Neural-network predictions for known or invented materials:

Task: estimate the ML-r2SCAN+rVV10 with HSE06 band edges result for P63/m Si3N4(10-10) on P42/mnm TiO2(100).
Answer: valence band offset of the film with respect to the substrate 1.31 eV

Q: What does ML-r2SCAN+rVV10 with HSE06 band edges give for orthorhombic Zn2SnO4 (100) [spinel (110)] deposited on zinc-blende BeTe (100)?
A: The valence band offset of the film with respect to the substrate is -2.49 eV.

Q: What does ML-r2SCAN+rVV10 with HSE06 band edges give for Fm-3m KI(100) on I4/mmm Ca4Bi2O(001), fit 2?
A: The valence band offset of the film with respect to the substrate is -3.36 eV.

Q: What does ML-r2SCAN+rVV10 with HSE06 band edges give for rhombohedral NaTmS2 (10-14) deposited on monoclinic ZnAs2 (100) (remark: 4f levels left out)?
A: The valence band offset of the film with respect to the substrate is -1.98 eV.

Task: estimate the ML-r2SCAN+rVV10 with HSE06 band edges result for cubic Ca3BiN (100) deposited on cubic Ge (100).
Answer: valence band offset of the film with respect to the substrate 0.00 eV

Task: estimate the ML-r2SCAN+rVV10 with HSE06 band edges result for orthorhombic Cs2P3 (111) deposited on tetragonal BaTiO3 (110).
Answer: valence band offset of the film with respect to the substrate 3.00 eV

Task: estimate the ML-r2SCAN+rVV10 with HSE06 band edges result for cubic Rb2SnCl6 (100) deposited on antifluorite Na2O (110).
Answer: valence band offset of the film with respect to the substrate -2.49 eV

Q: What does ML-r2SCAN+rVV10 with HSE06 band edges give for Fm-3m LiBr(110) on I-42d CuInSe2(110)?
A: The valence band offset of the film with respect to the substrate is -2.36 eV.

Task: estimate the ML-r2SCAN+rVV10 with HSE06 band edges result for monoclinic Ba3As14 (010) deposited on tetragonal SnO2 (100), lattice match 2.
Answer: valence band offset of the film with respect to the substrate 2.68 eV

Q: What does ML-r2SCAN+rVV10 with HSE06 band edges give for monoclinic ZnWO4 (010) deposited on tetragonal BaS3 (101), lattice match 2?
A: The valence band offset of the film with respect to the substrate is -2.64 eV.

Task: estimate the ML-r2SCAN+rVV10 with HSE06 band edges result for wurtzite-derived Zn2PN3 (100) deposited on trigonal HfS2 (0001).
Answer: valence band offset of the film with respect to the substrate 0.90 eV

Q: What does ML-r2SCAN+rVV10 with HSE06 band edges give for rhombohedral BaTiO3 (11-20) deposited on monoclinic InGa3N4 (010) [wurtzite (11-20)]?
A: The valence band offset of the film with respect to the substrate is -2.17 eV.

Q: What does ML-r2SCAN+rVV10 with HSE06 band edges give for tetragonal Rb2CaH4 (001) deposited on zircon-type HfSiO4 (101)?
A: The valence band offset of the film with respect to the substrate is 1.09 eV.

Task: estimate the ML-r2SCAN+rVV10 with HSE06 band edges result for tetragonal LaOCl (001) deposited on wurtzite-derived Mg2PN3 (100).
Answer: valence band offset of the film with respect to the substrate -3.70 eV

Task: estimate the ML-r2SCAN+rVV10 with HSE06 band edges result for β-K2SO4 (100) deposited on cubic SrTiO3 (100), lattice match 2.
Answer: valence band offset of the film with respect to the substrate -1.32 eV

Task: estimate the ML-r2SCAN+rVV10 with HSE06 band edges result for tetragonal AgInSe2 (110) deposited on cubic BaZrO3 (110), lattice match 2.
Answer: valence band offset of the film with respect to the substrate 2.15 eV

Task: estimate the ML-r2SCAN+rVV10 with HSE06 band edges result for rock-salt LuN (100) deposited on trigonal TiS2 (0001).
Answer: valence band offset of the film with respect to the substrate 0.04 eV

Q: What does ML-r2SCAN+rVV10 with HSE06 band edges give for rhombohedral RbTmS2 (0001) deposited on orthorhombic Sb2S3 (100) (remark: 4f levels left out)?
A: The valence band offset of the film with respect to the substrate is 1.34 eV.

Task: estimate the ML-r2SCAN+rVV10 with HSE06 band edges result for hexagonal LaSeF (10-10) deposited on tetragonal Si3Ge (112) [diamond structure (110)].
Answer: valence band offset of the film with respect to the substrate -1.48 eV

Q: What does ML-r2SCAN+rVV10 with HSE06 band edges give for hexagonal CuScO2 (10-10) deposited on rhombohedral NaScO2 (10-14)?
A: The valence band offset of the film with respect to the substrate is 1.43 eV.

Q: What does ML-r2SCAN+rVV10 with HSE06 band edges give for Fm-3m LiBr(100) on R-3m YOF(0001)?
A: The valence band offset of the film with respect to the substrate is 1.08 eV.

Task: estimate the ML-r2SCAN+rVV10 with HSE06 band edges result for tetragonal CaMoO4 (112) deposited on tetragonal CaO2 (001).
Answer: valence band offset of the film with respect to the substrate -1.66 eV

Q: What does ML-r2SCAN+rVV10 with HSE06 band edges give for cubic GaN (111)A deposited on orthorhombic LaGaO3 (110)?
A: The valence band offset of the film with respect to the substrate is 1.25 eV.

Q: What does ML-r2SCAN+rVV10 with HSE06 band edges give for Pm-3m K3OI(100) on Fm-3m SrTe(100)?
A: The valence band offset of the film with respect to the substrate is -0.66 eV.